These calculated values have been blurred a little, so none is exact.

The approximate hybrid DFT (HSE06) value of the (1-/0) charge transition level below the CBM for the C–C complex (C_N–C_N) in sinoite (Si2N2O) is about 3.79 eV.
Based on approximate hybrid DFT (HSE06), the migration energy in the (0 0 1) plane for Zr migration by the interstitial mechanism in La2O3 (P-3m1, hexagonal, charge +2, unpaired electrons: 2) is estimated at about 1.7 eV.
Modelling Y on La's site next to a vacancy of La in hexagonal La2O3 (P-3m1) with approximate DFT (r2SCAN), one finds that the metastable (3-/2-) charge transition level above the VBM is 0.48 eV.
Checked the approximate hybrid DFT (HSE06) (2-/0) charge transition level below the CBM for Ca on Zr's site in monoclinic ZrO2 (P21/c) (remark: the host may rearrange around Ca_Zr(0)) and got 4.0 eV.
Modelling a Σ13(134) grain boundary in W with H in hole 2 with approximate r2SCAN (Ansatz, on a learned potential's structure, grain ang: 15, mesh ang: 45, relaxed ang: 11), one finds that the per-defect segregation energy is -0.8 eV.
Applied to the β-Ga1.5Al0.5O3/β-AlGaO3 heterojunction on a (010) β-Al0.5Ga1.5O3 substrate, approximate dielectric-dependent hybrid+SOC gives the band offset CBM(β-AlGaO3) − CBM(β-Al0.5Ga1.5O3) as 0.51 eV.
Modelling Vac_Ga-mediated B_Ga diffusion in gallium antimonide (GaSb) (triply negative) with approximate hybrid DFT (HSE06), one finds that the migration barrier in all three dimensions is about 2.72 eV.
Applied to the AlSb0.4375As0.5625/Al0.625In0.375As heterojunction on a (001) InP substrate, approximate HSE06+SOC gives the band offset VBM(AlAs0.5625Sb0.4375) − VBM(In0.375Al0.625As) as 0.27 eV.
Next is Ga on Mg's site next to interstitial H in MgO (Fm-3m), where approximate DFT (r2SCAN) puts the (2-/0) charge transition level above the VBM at 5.20 eV.
For zinc sitting on aluminum or indium sites where the In0.5Al0.5As layer meets the underlying InP(001) (1.43×10¹⁴ cm⁻²), the approximate DFT (r2SCAN) E_rel (Al site, In0.5Al0.5As atomic layer 2, main interface site = 0) is about -0.02 eV.
We consider the S–C complex (S_O–C_O) in baddeleyite-type HfO2 (remark: a level of C_O–S_O may be missing), for which the approximate DFT (r2SCAN) complex binding energy ((C_O–S_O)^{2-} from C_O^{2-} + S_O^{0}, > 0 is attractive) is 0.40 eV.
For a system consisting of In migration by the interstitial mechanism in HfO2 (P21/c, monoclinic, charge +1), the approximate DFT (r2SCAN) upper-bound migration barrier for 3D percolation is about 2.48 eV.
Evaluating the complex binding energy ((F_O–Nb_Zr)^{0} from F_O^{1+} + Nb_Zr^{1-}, > 0 is attractive) for the Nb–F complex (Nb_Zr–F_O) in baddeleyite (ZrO2) with approximate hybrid DFT (HSE06) gives 0.13 eV.
